Properties predicted by machine learning (not calculations)

ML-r²SCAN run on OsBe gate on a-Al₂O₃ (remark: a learned potential made the glass; this method failed a lab check) finished: EWF = 4.15 eV
ML-r²SCAN+rVV10 run on hexagonal Ag₃Ge₂NaO₆ (P6₃/mcm, hexagonal), (101̄0) slab finished: ionization potential (IP) = 5.38 eV
ML-HSE06+SOC run on InₓGa₁₋ₓAs (x = 0.5625)–Hg₀.₁₂₅Zn₀.₅Mg₀.₃₇₅Se heterointerface (substrate: InAs₀.₅₆₂₅P₀.₄₃₇₅(110)) (remark: this method failed a lab check) finished: conduction band step from In₀.₅₆₂₅Ga₀.₄₃₇₅As to Hg₀.₁₂₅Zn₀.₅Mg₀.₃₇₅Se = 0.51 eV
ML-HSE run on Sr2OTe (P4/nmm) finished: high-frequency dielectric constant = 4.66
ML-GGA-PBEsol run on monoclinic Hf₂PuRb₃S₁₁U₂ (C2/m, monoclinic) finished: resistivity ρ at 300 K = 133 micro-ohm cm
ML-r²SCAN run on RaBaPt (F-43m) finished: plasma frequency ω_p = 2.31 eV
ML-r²SCAN run on tetragonal NbRhTi (P4/nmm, tetragonal) finished: shear modulus of elasticity = 58 GPa
ML-r²SCAN+rVV10 run on a-Ga₉Ge₂₈Sb₄₈Te₁₅ (remark: a learned potential made the glass) finished: formation energy E_f = 0.08 eV atom⁻¹